Estimates, from a fitted model

Columns: ML-estimated band gap [eV]; ML-estimated thermal conductivity [W/(cm K)]; ML-estimated θ_D [K]; ML-estimated atomic volume Ω [Å³/atom]
AuGa5Se8 = 1.80, 0.014, 220, 24.3
Sr2AlBaF9 = 10.01, 0.015, 350, 14.52
Ca3Ta10Cu2O30 = 2.80, 0.024, 420, 12.06
Tl1.8Rb0.2SnAs2S6 = 1.75, 0.0069, 180, 25.6
Zn0.45Cd0.55S = 2.84, 0.056, 260, 22.5
LiSeVO5 = 2.59, 0.019, 370, 12.65
SmCo0.05Fe0.95Se3 (space group Pnma) = 0.47, 0.013, 230, 22.2
K0.25Rb0.75Li3GeO4 = 5.53, 0.017, 450, 12.37